Estimates, from a fitted model

# ML-estimated band gap [eV]; ML-estimated incompressibility [GPa]; ML-estimated enthalpy of formation [eV/atom]
Nd2GeS5 = 2.4 66 -1.69
RbYSiS4 = 3.6 27 -1.67
Ni0.15Zn0.85S = 2.5 74 -0.91
Co0.3Fe0.7I3O9 = 2.3 43 -0.58
Ga1.1Cu0.89Se2.11 = 1.6 67 -0.60
Ca1.26Nd0.74CoO4 (I4/mmm, No. 139) = 1.4 140 -2.68
La3BTeO9 (P63, No. 173) = 4.0 110 -3.03
Ti2CoBi2Se2O12 = 2.5 63 -1.77
BaLiInF6 = 7.3 48 -3.34
P2O4.99Se0.01 = 7.5 38 -2.24
Lu0.73Ho0.27VO4 = 3.7 140 -3.14
MgAg2Sb2Te5 = 0.62 40 -0.29
La3ScSe6 = 1.1 69 -2.16
Cr3SiAg3Se8 = 0.8 60 -0.54
C0.97Ni0.03 = 2.6 170 0.09
BeInS7Cr3 = 1.4 100 -0.92
Rb3.6Na0.4Ag9Bi4S12 = 1.4 31 -0.48
Na0.5Hf0.3Ge0.7Pb1.75S4 = 1.9 33 -0.73
Al0.86B0.14N = 5.8 210 -1.54
Rb2Zn0.9Mn0.1O2 = 2.7 42 -1.57
Dy0.7Gd0.3VO4 = 3.6 130 -3.16
SnFeNdSe = 0.21 70 -0.96
Li2MgSi = 1.0 42 -0.32
Cs2Sn3(InS5)2 = 2.5 23 -0.83
Al0.65Mn0.35N (P63mc, No. 186) = 3.0 170 -1.22
BiOBr0.4I0.6 = 1.8 41 -1.08
Rb3SrBiP4O14 = 4.1 42 -2.51
Li3CeP2S8 = 2.5 35 -1.22
KV2CrO7 (P2/c, No. 13) = 1.8 65 -2.42
K0.96Cs0.04I = 6.0 12 -1.70
Ca2FeTeCO4 = 2.0 59 -2.12
Ba4Bi3ClO8 = 3.1 42 -2.23